Predictions of a model fitted to DFT (not simulated directly).

[ML-r²SCAN] amorphous Ca48Bi29Fe15Te8 oxide (remark: a learned potential made the glass): static dielectric constant = 16